Machine-learning estimates

| Formula | Functional | Remark | ε(0) |
|---|---|---|---|
| a-Ge23Ta12Se65 | ML-r²SCAN | a learned potential made the glass | 10 |
| amorphous 40.6Al2O3-49.6ZnO-9.8P2O5 (mol%) | ML-r²SCAN | a learned potential made the glass | 9 |
| amorphous 54SnO2-36HfO2-10ZnO (mol%) | ML-r²SCAN | a learned potential made the glass | 16 |
| amorphous 41.5Ga2O3-12.3In2O3-24.6TiO2-21.5SiO2 (mol%) | ML-r²SCAN | a learned potential made the glass | 12 |
| a-N36Si51B7Zr6 (mass density 2.156 g cm⁻³) | ML-r²SCAN | a learned potential made the glass | 12 |
| amorphous 68HfO2-14MgO-10SiO2-8TiO2 (mol%) | ML-r²SCAN | a learned potential made the glass | 17 |
| amorphous Sn43Si34Y23 oxide | ML-r²SCAN | a learned potential made the glass | 11 |
| amorphous Ni30Ge3Se54S13 | ML-r²SCAN | a learned potential made the glass | 13 |